Machine-learning estimates, not calculations

At the ML-predicted HSE06 level, the Ga_Y-Si_Y complex in bixbyite Y2O3 shows a binding energy (positive if they attract) (Ga_Y(0) + Si_Y(-1) → Ga_Y–Si_Y(-1)) of 0.72 eV.